Si incorporated on the Al sublattice in tetragonal AlPS4 [P-42c] was studied in ML-HSE06 (remark: further charges may be stable), where its transition level ε(+/0) measured from the VBM equals 2.40 eV.
Within ML-r2SCAN with HSE06 band edges, Mn incorporated on the Al sublattice in monoclinic Al2Si2O7 [C2/c] (remark: further charges may be stable) is found to have a transition level ε(+/0) measured from the VBM of 1.98 eV.
Interstitial Bi in BiN3O9 [C2/m] was studied in ML-HSE06 (remark: further charges may be stable), where its transition level ε(+/0) measured from the VBM equals 3.20 eV.
Within ML-r2SCAN+rVV10 with HSE06 band edges, Sn incorporated on the In sublattice in tetragonal In3CuP2Te2 [P-4m2] (remark: further charges may be stable) is found to have a transition level ε(+/0) measured from the VBM of 0.79 eV.
Within ML-DD-RSH-CAM, interstitial K in K2US4 [I4/mmm] (remark: further charges may be stable) is found to have a transition level ε(+/0) measured from the VBM of 1.67 eV.
The Sb vacancy in monoclinic Ir3Zr2MgSb3 [Cc] was studied in ML-r2SCAN with HSE06 band edges (remark: further charges may be stable), where its transition level ε(+/0) measured from the VBM equals 0.37 eV.
Within ML-DD-RSH-CAM, H vacancy in CsH [Fm-3m] (remark: further charges may be stable) is found to have a transition level ε(+/0) measured from the VBM of 3.40 eV.
A H interstitial defect in monoclinic V2Sr2O7 [C2/m] was studied in ML-r2SCAN with HSE06 band edges (remark: further charges may be stable), where its transition level ε(+/0) measured from the VBM equals 3.38 eV.
Within ML-r2SCAN+rVV10 with HSE06 band edges, antisite As on the Ga sublattice in tetragonal Ga2AsN [P-4m2] (remark: further charges may be stable) is found to have a transition level ε(+/0) measured from the VBM of 0.56 eV.
S on N's site in Ti2GeWN6 [Pna21] was studied in ML-r2SCAN with HSE06 band edges (remark: further charges may be stable), where its transition level ε(+/0) measured from the VBM equals 2.21 eV.
Within ML-r2SCAN+rVV10 with HSE06 band edges, Sb on Te's site in Li2ZnSnTe4 [I-42m] (remark: further charges may be stable) is found to have a transition level ε(+/0) measured from the VBM of 0.26 eV.
Within ML-r2SCAN with HSE06 band edges, Ni incorporated on the Be sublattice in monoclinic BeSiAsP [Cc] (remark: further charges may be stable) is found to have a transition level ε(+/0) measured from the VBM of 0.28 eV.
Within ML-HSE06, antisite S on the Cu sublattice in orthorhombic CuGdSrSe2S [Cmcm] (remark: further charges may be stable) is found to have a transition level ε(+/0) measured from the VBM of 0.67 eV.
Ho incorporated on the Au sublattice in orthorhombic AuBSe2 [Pna21] was studied in ML-r2SCAN with HSE06 band edges (remark: further charges may be stable; 4f levels left out), where its transition level ε(+/0) measured from the VBM equals 1.21 eV.
The Ba vacancy in monoclinic BaCO3 [C2/c] was studied in ML-r2SCAN with HSE06 band edges (remark: further charges may be stable), where its transition level ε(+/0) measured from the VBM equals 0.53 eV.
Fe on Sc's site in Sc2O3 [C2/m] was studied in ML-HSE06 (remark: further charges may be stable), where its transition level ε(+/0) measured from the VBM equals 0.72 eV.
The As vacancy in cubic ordered In0.75Al0.25As [P-43m] was studied in ML-HSE06 (remark: further charges may be stable), where its transition level ε(+/0) measured from the VBM equals 0.89 eV.
Within ML-r2SCAN+rVV10 with HSE06 band edges, Mn incorporated on the Sn sublattice in tetragonal SnCdP2 [I-42d] (remark: further charges may be stable) is found to have a transition level ε(+/0) measured from the VBM of 0.19 eV.
La incorporated on the Hg sublattice in tetragonal ordered Mg0.25Hg0.5Cd0.25Te [I-42m] was studied in ML-r2SCAN+rVV10 with HSE06 band edges (remark: further charges may be stable), where its transition level ε(+/0) measured from the VBM equals 1.12 eV.
Within ML-HSE06, S on Mn's site in BaMnSc2S5 [Cmcm] (remark: further charges may be stable) is found to have a transition level ε(+/0) measured from the VBM of 0.61 eV.
Within ML-DD-RSH-CAM, I incorporated on the Te sublattice in tetragonal PdBaTe [I41md] (remark: further charges may be stable) is found to have a transition level ε(+/0) measured from the VBM of 1.11 eV.
Te incorporated on the Sb sublattice in hexagonal Rb3Sb [P63/mmc] was studied in ML-DD-RSH-CAM (remark: further charges may be stable), where its transition level ε(+/0) measured from the VBM equals 0.94 eV.
Within ML-r2SCAN with HSE06 band edges, the I vacancy in monoclinic C5H8IN3 [P21/c] (remark: further charges may be stable) is found to have a transition level ε(+/0) measured from the VBM of 2.46 eV.
A native B interstitial in monoclinic LiSi2BO6 [P21] was studied in ML-r2SCAN with HSE06 band edges (remark: further charges may be stable), where its transition level ε(+/0) measured from the VBM equals 4.73 eV.
Zr incorporated on the Sc sublattice in trigonal Sc2YN3 [P-3m1] was studied in ML-DD-RSH-CAM (remark: further charges may be stable), where its transition level ε(+/0) measured from the VBM equals 0.92 eV.
Antisite C on the Mg sublattice in orthorhombic Mg2CO4 [Pnma] was studied in ML-r2SCAN with HSE06 band edges (remark: further charges may be stable), where its transition level ε(+/0) measured from the VBM equals 3.31 eV.
Within ML-r2SCAN with HSE06 band edges, Mg incorporated on the Cu sublattice in tetragonal CdCuAgSiS4 [I-4] (remark: further charges may be stable) is found to have a transition level ε(+/0) measured from the VBM of 2.09 eV.
N incorporated on the O sublattice in triclinic Y2Ge2O7 [P-1] was studied in ML-r2SCAN with HSE06 band edges (remark: further charges may be stable), where its transition level ε(+/0) measured from the VBM equals 1.91 eV.
Within ML-r2SCAN with HSE06 band edges, Hf vacancy in SrCdHf2O6 [Cmcm] (remark: further charges may be stable) is found to have a transition level ε(+/0) measured from the VBM of 1.13 eV.
A H interstitial defect in rhombohedral Ga3S7As [R3m] was studied in ML-HSE06 (remark: further charges may be stable), where its transition level ε(+/0) measured from the VBM equals 1.53 eV.
Within ML-r2SCAN with HSE06 band edges, F incorporated on the O sublattice in rhombohedral DyRbO2 [R-3m] (remark: further charges may be stable; 4f levels left out) is found to have a transition level ε(+/0) measured from the VBM of 5.08 eV.
Cl incorporated on the O sublattice in orthorhombic Ti4BaO9 [Pmmn] was studied in ML-DD-RSH-CAM (remark: further charges may be stable), where its transition level ε(+/0) measured from the VBM equals 4.20 eV.